Rough figures, taken from calculations and perturbed at random.

Result for O at a substitutional site complexed with Mg at a substitutional site in cubic diamond (C), approximate hybrid DFT (HSE06) level, charge-state transition level (0/+) referenced to the VBM: about 1.08 eV.
The approximate hybrid DFT (HSE06) number for the E_seg (from bulk Ge) of C in place of Ge at the interface of GaAs on Ge(110) (1.46×10¹⁴ per cm²) is about -0.17 eV.
For the charge-state transition level (0/+) referenced to the VBM of a Si-on-Hf antisite complexed with substitutional La on the Hf site in zircon-type HfSiO4 (remark: the host may rearrange around La_Hf–Si_Hf(+1)), approximate PBE0 yields 1.44 eV.
If approximate r2SCAN+rVV10 with HSE06 band edges is used for Ca3BiN (110) on a K2Te (110) substrate, the resulting CBO (film − the substrate) is about 0.2 eV.
Note that the approximate DFT (r2SCAN) upper bound on the 3D migration barrier for vacancy-assisted diffusion of substitutional N on O sites in anatase TiO2 (I41/amd, q = +1) (remark: The lowest form's or the saddle's largest moves, in the smaller cell and then in HSE06, add up to over 0.8 Å, so HSE06's value is less sure) is 2.6 eV.
Applied to an interfacial Mg impurity occupying the Al, Ga or In site in the In0.5Al0.5P-on-In0.5Ga0.5P(001) heterostructure (0.78×10¹⁴ per cm²), approximate DFT (r2SCAN) gives the interfacial segregation energy relative to bulk In0.5Ga0.5P as 0.1 eV.
The approximate DFT (r2SCAN) functional places the binding energy between a solute atom and a vacancy (positive if favourable) for vacancy-assisted diffusion of substitutional Ti on Mo sites in bcc Mo (Im-3m) at -0.12 eV.
Question: For C on Si's site next to Zn on Si's site in diamond cubic Si (Fd-3m), what is the complex binding energy for EF = Ev + Eg/2 (positive means attraction) in approximate hybrid DFT (HSE06)? Answer: about 0.69 eV.
For Sb in place of Ge or Si at the interface of Si0.5Ge0.5 on Si(001) (1.69×10¹⁴ per cm²) (remark: the alloy is an ordered stand-in), the interfacial segregation energy relative to bulk Si0.5Ge0.5 expected from approximate hybrid DFT (HSE06) is about -0.02 eV.
The charge-state transition level (2+/4+) referenced to the VBM that approximate hybrid DFT (HSE06) assigns to substitutional Ti on the Hf site complexed with substitutional S on the O site in baddeleyite-type HfO2 is about 1.43 eV.
The approximate PBE0 result for the complex binding energy for (C(Si)–Hf(Si)) (q = 0) formed from C(Si) (q = 0) + Hf(Si) (q = 0) (positive means attraction) of substitutional Hf on the Si site complexed with substitutional C on the Si site in alpha-quartz SiO2 (P3221) (remark: C_Si–Hf_Si can rearrange into a lower defect) is 0.66 eV.
Q: What is the approximate hybrid DFT (HSE06) complex binding energy for neutral pair from neutral constituents (positive means attraction) for substitutional P on the C site complexed with substitutional F on the C site in 4H-SiC? A: 1.48 eV.
Next is an interfacial Zn impurity occupying the Al, Ga or In site in the In0.5Al0.5As-on-In0.5Ga0.5As(001) heterostructure (1.44×10¹⁴ per cm²), where approximate DFT (r2SCAN) puts the relative energy (In site in bulk-like In0.5Al0.5As vs. main interface site) at about 0.20 eV.
Turning to H_i at the Si0.75Ge0.25/Si(001) heterointerface (0.84×10¹⁴ per cm²) (remark: the alloy is an ordered stand-in), the approximate DFT (r2SCAN) E_seg (from bulk Si) amounts to about -0.1 eV.
Using approximate DFT (r2SCAN), we find that the activation energy for diffusion for vacancy-assisted diffusion of substitutional Ru on Pt sites in fcc Pt (Fm-3m) (remark: The final single points moved r2SCAN's barrier by -0.27 eV, so it depends on the k-points, or on which electronic state a run finds) is 2.63 eV.
For the max. ETS over solute jumps for Ni migration by the vacancy mechanism in MgO (Fm-3m, rock-salt, on Mg's site, paired with a vacancy of Mg, charge -2, unpaired electrons: 2), the approximate DFT (r2SCAN) value is 2.1 eV.
